Estimates for ideal, clean interfaces

hexagonal Mg(101̄1) deposited on hexagonal ZrB₂(101̄1) was studied in estimated r2SCAN+rVV10, where its work of separation (WoS) equals 2.18 J m⁻². Within estimated r2SCAN+rVV10, Pm-3m ScRh3(100) on Fm-3m Pt(100) is found to have a work of separation (WoS) of 5.61 J m⁻². Within estimated r2SCAN+rVV10, Sn-terminated SrSnO₃(010) with a Cr(110) overlayer (remark: this method failed a lab check: a work of adhesion's change between two substrates) is found to have an interfacial cleavage energy of 3.1 J m⁻². R-3m B13C2(01-12) on Pnma PdSi(011) was studied in estimated r2SCAN+rVV10, where its work of separation (WoS) equals 3.04 J m⁻². P-3m1 Sm2O2S(0001) on Fm-3m CdF2(111) was studied in estimated r2SCAN+rVV10, where its work of separation (WoS) equals 1.6 J m⁻². Within estimated r2SCAN+rVV10, Fm-3m Fe3Al(111) on R-3m RbTmO2(0001) (remark: this method failed a lab check: work of separation) is found to have a work of separation (WoS) of 0.35 J m⁻². Within estimated r2SCAN+rVV10, P63/mmc Mg(10-11) on Cmce Ga(001) is found to have a work of separation (WoS) of 1.46 J m⁻². Within estimated r2SCAN+rVV10, Pnma Ni2Si(001) on Pm-3m SrHg(111) is found to have a work of separation (WoS) of 2.26 J m⁻². hexagonal TlInS₂(0001) deposited on orthorhombic InVO₄(010) was studied in estimated r2SCAN+rVV10, where its work of separation (WoS) equals 0.48 J m⁻². Within estimated r2SCAN+rVV10, monoclinic Co₂Al₉(011) deposited on fcc Au(100) is found to have a work of separation (WoS) of 3.12 J m⁻². hexagonal Ti₂InN(0001) deposited on monoclinic NdS₂(100) was studied in estimated r2SCAN+rVV10 (remark: this method failed a lab check: work of separation), where its work of separation (WoS) equals 2.61 J m⁻². I4/mmm In(110) on P41212 TeO2(101) was studied in estimated r2SCAN+rVV10 (remark: this method failed a lab check: work of separation), where its work of separation (WoS) equals 0.67 J m⁻². Within estimated r2SCAN+rVV10, fcc Cu(100) deposited on orthorhombic Y₃Ge₅(010) is found to have a work of separation (WoS) of 2.2 J m⁻². Within estimated r2SCAN+rVV10, α-W(111) deposited on cubic Pd₃Sn(111) is found to have a work of separation (WoS) of 3.68 J m⁻². tetragonal WB(001) deposited on cubic CoSi(100) was studied in estimated r2SCAN+rVV10, where its work of separation (WoS) equals 3.92 J m⁻². Mo-terminated Mo₃Si(001) with a Ni(111) overlayer was studied in estimated r2SCAN+rVV10 (remark: this method has passed no lab check, and failed one on pairs that react), where its interfacial cleavage energy equals 3.89 J m⁻². Within estimated r2SCAN+rVV10, cementite-type Cr₃C(010) deposited on CsCl-type HoHg(111) is found to have a work of separation (WoS) of 3.68 J m⁻². orthorhombic YSi(010) deposited on cubic CaS(100) was studied in estimated r2SCAN+rVV10 (remark: this method failed a lab check: work of separation), where its work of separation (WoS) equals 0.64 J m⁻². Fm-3m ThSe(100) on Fm-3m InTe(100) was studied in estimated r2SCAN+rVV10, where its work of separation (WoS) equals 1.62 J m⁻². N-terminated Ti₃AlN(111) with a Pd(001) overlayer was studied in estimated r2SCAN+rVV10 (remark: this method has passed no lab check, and failed one on pairs that react), where its interfacial cleavage energy equals 3.96 J m⁻². Within estimated r2SCAN+rVV10, Immm Nb3B4(101) on R-3m PtTe(0001) is found to have a work of separation (WoS) of 1.79 J m⁻². orthorhombic RuB₂(001) deposited on tetragonal WB(001) was studied in estimated r2SCAN+rVV10, where its work of separation (WoS) equals 3.56 J m⁻². Within estimated r2SCAN+rVV10, Cmcm TaB(001) on Cmce Ga(111) is found to have a work of separation (WoS) of 3.2 J m⁻². Fd-3m Bi2Ru2O7(111) on Imm2 Cu2GeTe3(101) was studied in estimated r2SCAN+rVV10, where its work of separation (WoS) equals 1.27 J m⁻².